Estimates, from a fitted model

For each compound: ML-estimated Young's modulus [GPa]; ML-estimated volume per atom [Å³]; ML-estimated bulk modulus B [GPa]; ML-estimated Debye temperature [kelvin]
HfSe is 202 19.1 141 337
CoLaSb is 93 23 75 247
GeYb is 94 23 70 237
FSn2 is 40.7 23 40.3 193
Ti0.89V0.11C is 464 10.3 248 912
BiORhSe is 91 17.5 92 209
Ta0.96B0.04 is 196 17.6 214 266
Dy6O9S3SrTc is 158 15.6 126 371
Y0.99Ca0.01CrO3 is 260 10.9 201 600
CsFeO16Se4Ti3 is 81 14.3 58 355
Ti0.07V0.93C is 446 9.4 274 919
Y0.01Mg2.99Sb1.5O0.5 is 71 22 54 302
LaOs4Si12 (Im-3) is 262 15.0 187 493
Eu2Lu2O21Si6Yb2 is 175 12.8 144 454
V3Au2 is 165 15.0 174 289
Dy5Pd5Al12Fe4Si6 is 182 16.3 123 404